crystal  symmetry  system  functional  remark  result
B-doped Au at 450 K  -  -  ML-DFT (r2SCAN)  -  Gibbs free energy of grain boundary segregation -0.28 eV
WGe₂ on top of Si(110)  -  -  ML-r²SCAN with HSE06 band edges  this method failed a lab check  n-SBH 0.52 eV
amorphous SiO₂–HfO₂ dielectric stack incorporating a layer of Po–Ra–O with cation fractions of 50% Po and 50% Ra  -  -  ML-DFT (r2SCAN)  a learned potential made the glass; this method failed a lab check; the HfO2 is largely crystalline  ΔV_T -1.317 V
monoclinic BaCa₇Ni₁₅BeP₁₆  No. 9  (010) surface  ML-DFT (r2SCAN)  -  surface energy σ 1.02 J/m^2
monoclinic Ti₅TaN₄  No. 13  -  ML-DFT (PBEsol)  -  modulus of elasticity in shear 133 GPa
monoclinic TaSbS₅  No. 5  neutral V_S, S-rich growth conditions  ML-hybrid DFT (HSE06)  -  formation energy E_f 0.66 eV
Tm3Al5O12  Ia-3d  -  ML-DFT (r2SCAN)  -  electron effective mass m* 0.89 mₑ
cubic ordered Cd₀.₇₅Zn₀.₂₅Te  No. 215  Al_Zn  ML-hybrid DFT (HSE06)  further charges may be stable  acceptor ionization energy (-1/0) 1.95 eV